A fitted model's guesses for possibly hypothetical materials (not first-principles results):

a-HfSiO4 with a largely disordered Pt3La metal gate, with 7 O/nm² at the interface was studied in ML-r2SCAN meta-GGA (remark: a learned potential made the glass), where its unrelaxed work of adhesion equals 2.2 J/m2.
Within ML-r2SCAN meta-GGA, a-HfO2 with an Ag3Nb metal gate (remark: a learned potential made the glass) is found to have an unrelaxed work of adhesion of 0.7 J/m2.
Within ML-r2SCAN meta-GGA, a-HfO2 with a MoSi3 metal gate (remark: a learned potential made the glass) is found to have an unrelaxed work of adhesion of 1.7 J/m2.
AuV on amorphous SiO2 was studied in ML-r2SCAN meta-GGA (remark: a learned potential made the glass), where its unrelaxed work of adhesion equals 0.3 J/m2.
Within ML-r2SCAN meta-GGA, a-HfO2 with a crystalline NbTaN2 metal gate, with 7 O/nm² at the interface (remark: a learned potential made the glass) is found to have an unrelaxed work of adhesion of 4.4 J/m2.
a-Al2O3 with a crystalline Mo3Mg metal gate, with 7 O/nm² at the interface was studied in ML-r2SCAN meta-GGA (remark: a learned potential made the glass), where its unrelaxed work of adhesion equals 2.3 J/m2.
a-Al2O3 with a SiTi metal gate was studied in ML-r2SCAN meta-GGA (remark: a learned potential made the glass), where its unrelaxed work of adhesion equals 1.7 J/m2.
PdTa on amorphous HfO2 with 7 O/nm² between them was studied in ML-r2SCAN meta-GGA (remark: a learned potential made the glass), where its unrelaxed work of adhesion equals 3.2 J/m2.
Within ML-r2SCAN meta-GGA, a-ZrO2 with a FeNi metal gate, with 2 O/nm² at the interface (remark: a learned potential made the glass) is found to have an unrelaxed work of adhesion of 2.4 J/m2.
Within ML-r2SCAN meta-GGA, a-ZrO2 with a largely disordered LuTi metal gate (remark: a learned potential made the glass) is found to have an unrelaxed work of adhesion of 5.2 J/m2.
Within ML-r2SCAN meta-GGA, a-HfO2 with a crystalline RhTcN2 metal gate (remark: a learned potential made the glass) is found to have an unrelaxed work of adhesion of 2.0 J/m2.
Within ML-r2SCAN meta-GGA, a-Al2O3 with an Y3Zr metal gate (remark: a learned potential made the glass) is found to have an unrelaxed work of adhesion of 4.0 J/m2.
a-Al2O3 with a crystalline NiC metal gate was studied in ML-r2SCAN meta-GGA (remark: a learned potential made the glass), where its unrelaxed work of adhesion equals 1.2 J/m2.
a-HfO2 with a largely disordered Co3Y metal gate, with 4.5 O/nm² at the interface was studied in ML-r2SCAN meta-GGA (remark: a learned potential made the glass), where its unrelaxed work of adhesion equals 3.6 J/m2.
Within ML-r2SCAN meta-GGA, a-ZrO2 with an AuLu metal gate, with 2 O/nm² at the interface (remark: a learned potential made the glass) is found to have an unrelaxed work of adhesion of 4.2 J/m2.
a-ZrO2 with a Ta3La metal gate was studied in ML-r2SCAN meta-GGA (remark: a learned potential made the glass), where its unrelaxed work of adhesion equals 2.9 J/m2.
AgY on amorphous SiO2 was studied in ML-r2SCAN meta-GGA (remark: a learned potential made the glass), where its unrelaxed work of adhesion equals 2.4 J/m2.
Ta3Bi on amorphous ZrO2 was studied in ML-r2SCAN meta-GGA (remark: a learned potential made the glass), where its unrelaxed work of adhesion equals 0.8 J/m2.
a-Al2O3 with a largely disordered Sc3Os metal gate, with 2 O/nm² at the interface was studied in ML-r2SCAN meta-GGA (remark: a learned potential made the glass), where its unrelaxed work of adhesion equals 4.2 J/m2.
Within ML-r2SCAN meta-GGA, a-Al2O3 with a crystalline Ta3Nb metal gate, with 7 O/nm² at the interface (remark: a learned potential made the glass) is found to have an unrelaxed work of adhesion of 1.7 J/m2.
Within ML-r2SCAN meta-GGA, a-ZrO2 with a crystalline Mo3ScN4 metal gate (remark: a learned potential made the glass) is found to have an unrelaxed work of adhesion of 2.3 J/m2.
largely disordered AlHf on amorphous ZrO2 was studied in ML-r2SCAN meta-GGA (remark: a learned potential made the glass), where its unrelaxed work of adhesion equals 3.7 J/m2.
a-HfSiO4 with a Mg3Tl metal gate was studied in ML-r2SCAN meta-GGA (remark: a learned potential made the glass), where its unrelaxed work of adhesion equals 1.3 J/m2.
Within ML-r2SCAN meta-GGA, a-HfO2 with an Al3Cu metal gate (remark: a learned potential made the glass) is found to have an unrelaxed work of adhesion of 2.0 J/m2.